A fitted model's guesses for real and hypothetical materials (not calculations).

[an ML model of the study of a defect (r²SCAN, against HSE06's band edges)] orthorhombic ordered CdSe0.75S0.25 [Pmn2_1, #31], N_{i} (remark: further charges may be stable): E_form (mid-gap Fermi level, growth conditions favoring the defect) = 4.19 eV
[ML-r²SCAN] rhombohedral Ni3Au3Ga [R-3m, #166]: bulk modulus B = 162 GPa
[ML-r²SCAN+rVV10] monolayer antimonene on Os(10-10): energy per unit area to separate the interface into unrelaxed slabs = 3.14 J/m²
[ML-HSE06] triclinic BiZn2VO6 [P-1, #2], (010)-oriented surface, from the bulk band edges: VBM depth below vacuum = 7.68 eV
[ML-HSE06] melt-quenched amorphous Si0.91Mg0.05Ti0.04O1.347N0.402 (remark: a learned potential made the glass): predicted band gap E_g including band-tail states = 3.60 eV
[ML-r²SCAN] orthorhombic Ca7B2 [Pmc2_1, #26]: ħω_p = 1.94 eV
[ML-r²SCAN+rVV10] melt-quenched amorphous Sb14Se34Sn52 (remark: a learned potential made the glass): mass density ρ_m = 5.74 g/cm^3
[ML-r²SCAN with HSE06 band edges] Sc2P24C [P-4n2], S on C's site, in the growth that favours it most (remark: further charges may be stable): formation energy with the Fermi level at midgap = 1.36 eV